Learned estimates of DFT results for real and hypothetical materials (not simulated directly).

Q: What does ML-r2SCAN on a learned potential's paths give for Mn vacancy migration in orthorhombic Mn₅Si₃ (space group Cmmm) (path: the easiest)?
A: The migration barrier Em is 1.12 eV.

Q: What does ML-DFT-r2SCAN give for monoclinic K₃Ho(PO₄)₂ (space group P2₁/m)?
A: The modulus of rigidity is 34.9 GPa.